# Output of a DFT surrogate for possibly hypothetical materials

ML-r2SCAN run on monoclinic Ba7SrMg4H24O24 (C2/c) finished: effective mass (holes) = 14.9 m0
ML-r2SCAN+U run on Y2Al3Mo5O15 (Cm) finished: effective mass (holes) = 8.9 m0
ML-r2SCAN+rVV10 run on C14H16N14Ca (C2/m) finished: effective mass (holes) = 9.3 m0
ML-r2SCAN+rVV10 run on monoclinic Se13H14S5 (P21) finished: effective mass (holes) = 4.6 m0
ML-r2SCAN run on monoclinic LiNd6O4(AlO3)3F2 (C2/c) finished: effective mass (holes) = 3.4 m0
ML-r2SCAN run on hexagonal RbSi3NbO9 (P-6c2) finished: effective mass (holes) = 2.82 m0
ML-r2SCAN+rVV10 run on Rb3SbBrCl5 (P212121) finished: effective mass (holes) = 6.8 m0
ML-r2SCAN+U run on KMg3(PO4)(P2O7) (P21/c) finished: effective mass (holes) = 11.2 m0